Properties predicted by machine learning for real and hypothetical materials (not first-principles results)

Task: estimate the ML-r2SCAN+rVV10 result for Sr3Bi5Sb3Pd3Pt in C2, No. 5.
Answer: plasma frequency 2.90 eV

Q: What does ML-r2SCAN+U+rVV10 give for RbMgMnCl5 in C2/c, No. 15?
A: The hole mass is 6.1 m_e.

Q: What does ML-DFT-r2SCAN give for amorphous SiO2/HfO2 with an oxide layer of 75% Lu and 25% Mo (remark: a learned potential made the glass; this method failed a lab check; the HfO2 is largely crystalline)?
A: The threshold shift is -0.153 V.

Task: estimate the ML-DFT-HSE06 result for CsSbSe3 in P-1.
Answer: estimated band gap 1.81 eV

Q: What does ML-DFT-r2SCAN give for a neutral Ge vacancy in Ca4PdGe in C2/c, No. 15 (in the germanium-rich limit)?
A: The formation energy is 2.16 eV.

Q: What does ML-DFT-HSE06 give for YSeBr in Pmmn, No. 59?
A: The electronic permittivity is 4.56.

Task: estimate the ML-r2SCAN with HSE06's shift result for a-Ga-Ge-Se (31 at.% Ge and 21 at.% Se, balance Ga) (remark: a learned potential made the glass; this method failed a lab check).
Answer: estimated Tauc gap 0.74 eV

Q: What does ML-r2SCAN+rVV10 give for a-AlHfON (25.5 at.% Al, 16.3 at.% Hf, 32.6 at.% O and 25.6 at.% N) (remark: a learned potential made the glass)?
A: The density is 6.30 g/cm³.

Task: estimate the ML-r2SCAN with HSE06 band edges result for O-site Sb in AgCu3O2 in R-3m, No. 166 (growth conditions most conducive to defect formation) (remark: further charges may be stable).
Answer: formation energy with Fermi level in mid gap 3.16 eV

Q: What does ML-r2SCAN+U give for GdNi(SO4)(OH)3 in Pnma, No. 62?
A: The hole mass is 8.2 m_e.

Q: What does ML-r2SCAN with HSE06's shift give for amorphous bismuth lead titanium oxide (Bi0.57Pb0.35Ti0.08O1.365) (remark: a learned potential made the glass; this method failed a lab check)?
A: The estimated Tauc gap is 2.95 eV.

Task: estimate the ML-PBE0 result for Zn on La's site in LaCuOSe in P4/nmm (remark: further charges may be stable).
Answer: transition level above valence band (0/-1) 0.00 eV